Approximate values from a learned model (not simulated directly).

Q: What does ML-r2SCAN+rVV10 give for monoclinic ordered Ba3Sb1.5As0.25P0.25 in P21/m?
A: The hole mass is 1.91 m_e.

Q: What does ML-DFT-r2SCAN give for orthorhombic Ti-Ni-Zn compound TiNi2Zn (111) in Pmmm?
A: The surface energy is 1.97 J/m2.

Task: estimate the ML-r2SCAN on a learned potential's paths result for migration of the phosphorus vacancy in triclinic PbThP2O8 in P-1 (ion charge: 1, path: the easiest).
Answer: migration barrier 2.46 eV

Q: What does ML-DFT-r2SCAN give for amorphous RhB (atomic ratio Rh:B = 84:16) (remark: a learned potential made the glass)?
A: The formation energy is -0.03 eV/atom.